Machine-learning estimates for possibly hypothetical materials (not first-principles results)

crystal, symmetry, functional, efficiency of an ideal solar cell 0.5 μm thick by direct absorption [%]
Li3 Lu1 Mo2 O11 Sn1, "C2, #5", ML-r2SCAN shifted to the HSE06 gap, 0.1
Ga2 O9 Si1 Sr4, "P321, #150", ML-r2SCAN shifted to the HSE06 gap, 0.0
Ge2 O7 Ti2, "P1, #1", ML-r2SCAN+U shifted to the HSE06 gap, 4.6
C6H8MgF2N2, "Amm2, #38", ML-r2SCAN+rVV10 shifted to the HSE06 gap, 0.0
Cl5 F1 Ru1 Tl2, "I4mm, #107", ML-r2SCAN+rVV10 shifted to the HSE06 gap, 11.0
Ba2 O3, "P21/c, #14", ML-r2SCAN shifted to the HSE06 gap, 0.0
Ag2 O3 Sr2, "I4/mmm, #139", ML-r2SCAN shifted to the HSE06 gap, 3.2
HfAs2S7, Fddd, ML-r2SCAN+rVV10 shifted to the HSE06 gap, 12.4
Be1 Ca1 Gd2 O5, "Pbcm, #57", ML-r2SCAN shifted to the HSE06 gap, 0.0
Br2 O4 Pb3 S1, "Amm2, #38", ML-r2SCAN shifted to the HSE06 gap, 0.2
Au1 Na1 S3 U1, "Cmcm, #63", ML-r2SCAN shifted to the HSE06 gap, 14.0
C10H4ClPdO4V, "P-1, #2", ML-r2SCAN+rVV10 shifted to the HSE06 gap, 4.2